orthorhombic AuTlLaSrN₄ [Fdd2, No. 43]
functional: ML-r2SCAN
formation energy: -0.38 eV per atom

triclinic GaLi₂Cs₃Te₃Cl₁₈ [P1̄, No. 2]
functional: ML-r²SCAN+rVV10
formation energy: -1.42 eV per atom

cubic Ba₄Ga₃GeRu₄ [Fm3̄m, No. 225]
functional: ML-HSE06
estimated band gap: 0.00 eV

orthorhombic CuNi₃Y₃ [Cmcm, No. 63], (100) facet
functional: ML-r2SCAN
surface energy: 1.42 J/m²

trigonal tricalcium dibismuthide [P3̄m1, No. 164], Hᵢ
functional: ML-r²SCAN with HSE06 band edges
remark: further charges may be stable
transition level above valence band (+1/0): 0.05 eV

cubic Nb₂Ti₆AsSe₁₂ [I2₁3, No. 199]
functional: ML-HSE06
estimated band gap: 0.00 eV

orthorhombic ordered Ga₀.₅In₀.₅ [Pnma, No. 62], (013) facet
functional: ML-LDA
surface energy: 0.63 J/m²

In₀.₁₈₇₅Al₀.₈₁₂₅As₀.₀₆₂₅P₀.₉₃₇₅/In₀.₅₆₂₅Al₀.₄₃₇₅As₀.₀₆₂₅P₀.₉₃₇₅ heterostructure, (001) orientation, at the in-plane lattice constant of In₀.₁₈₇₅Al₀.₈₁₂₅As₀.₀₆₂₅P₀.₉₃₇₅
functional: ML-HSE06 + SOC
remark: this method failed a lab check
electron barrier from the first layer into the second: 0.17 eV